Machine-learning estimates, not calculations

| formula | case | method | remark | result |
|---|---|---|---|---|
| CuAu-I ordered In0.5Ga0.5As | complex of an oxygen dopant on an arsenic site and a native arsenic interstitial, ordered alloy | ML-predicted HSE06 | shallow levels aren't counted | transition level above valence band (+2/+1) 0.26 eV |
| 2H-molybdenum disulfide | complex of an iron dopant on a molybdenum site and the vanadium interstitial | ML-estimated HSE06 | - | binding energy (positive if they attract) (Fe_Mo(0) + vanadium_i(+1) → Fe_Mo–vanadium_i(+1)) 0.19 eV |